Calculated results with some random noise added

| formula | symmetry | system | method | Eb (energy released on pairing) for Si_Hf¹⁻ + Y_Hf¹⁻ -> (Si_Hf–Y_Hf)²⁻ [eV] |
|---|---|---|---|---|
| HfSiO4 | I41/amd | Si on Hf's site next to Y on Hf's site | approximate hybrid DFT (HSE06) | 0.32 |